These calculated values have been blurred a little, so none is exact

monoclinic HfO2 (space group P21/c), In on Hf's site next to Mg on Hf's site | approximate HSE06 hybrid DFT (remark: the host may rearrange around In_Hf–Mg_Hf(+2); the host may rearrange around In_Hf(+1); the host may rearrange around Mg_Hf(+1)) | binding energy (positive if they attract) (In_Hf(+1) + Mg_Hf(+1) → In_Hf–Mg_Hf(+2)): 0.78 eV